Estimates, from a fitted model

Columns: ML-estimated average atomic volume [Å³]; ML-estimated α_L [×10⁻⁶ K⁻¹]
SrIn2CO6: 13.05 11.3
NaVP2S7 (C2): 22.1 17.5
LiNdP2H2CO7: 11.45 15.4
H7MnBiC2O8: 10.20 20.2
Cu2MgSbSe4: 23.9 9.1
GeMo6S8: 18.03 12.3
Mn0.03Cd0.97Hg3C6O6N6Cl2: 17.26 17.6
PdO0.9S0.1: 12.53 6.8
Ga2Ag2GeS6 (Cc): 21.5 8.4
Tl0.94Na0.06CdF3: 16.75 20.2
N14H16MgI2P2Se4: 13.56 28.0
RbBaCuAsS4: 26.5 19.2
Ge4O22Sr4Ti5: 12.57 9.2
TiSiSe: 16.48 12.5
PbTe0.4Sm0.6: 29.5 17.5
Ce5Br8: 32.4 23.4
Zn3W2N2O6: 14.67 7.6
Rb5ZnAg4N2OF2: 23.0 25.4
Li3LuO3: 10.29 15.8
K3TmSi1.6C0.4O7: 15.24 14.5
Ba5Ga3 (I4/mcm): 39.8 21.9
SnMn2O3F2: 12.31 10.1
ScIrCO5: 11.33 6.4
Hg2H14C5Br2Cl4: 14.33 33.0
Ba3CuNb2S9: 24.2 14.2
Sr2SiP2: 25.7 12.3
Gd4Fe2O9: 13.76 8.7
NaAlH8N4: 9.58 20.2
YFe3(GaO3)4: 10.32 8.6
H10N3O2PSe: 10.06 25.8
MgPtCl6 (R-3): 22.7 23.0
NbSnGe: 19.12 11.0